ML estimates (not calculations)

According to ML-DFT (r2SCAN), AgBi8Se6 (space group R-3) has an interband ε2 (2 eV) of 21.5.